Learned estimates of DFT results for real and hypothetical materials (not calculations).

ML-r2SCAN meta-GGA run on Ca2Mg5Ag3 in P-6m2 finished: visible light transmittance of a 10 nm film = 42.2 %
ML-r2SCAN+rVV10 run on Ba5As2P6 in C2/m, no. 12, evaluated at temperature T = 300 K finished: thermal-conductivity-weighted median phonon lifetime = 10.6 ps
ML-r2SCAN meta-GGA run on CuAg4F12 in I4/mmm finished: DOS at the Fermi level = 0.235 per eV per atom
ML-r2SCAN+U run on Fe2Co2CaBaSe7 in P1, no. 1 finished: DOS effective mass m*_DOS (holes) = 3.75 mₑ
ML-r2SCAN with HSE06 band edges run on BaSi2O2N2 in Pbcn, no. 60, Ru_N center, at the defect's most favorable μ limit (remark: further charges may be stable) finished: defect formation energy at the valence band maximum (q = -1) = 7.37 eV
ML-r2SCAN+rVV10 run on AgPtSe4 in C2/m, no. 12 finished: maximum Drude plasma frequency = 4.10 eV
ML-r2SCAN meta-GGA run on BaMgSiSnBi2Sb2 in Cmm2, no. 35 finished: dip position in the reflection spectrum = 533 nm
ML-r2SCAN meta-GGA run on Rh2PtSn7Mn2La4 in Pmmm, no. 47 finished: ρλ = 33.0 ×10⁻¹⁶ Ω m²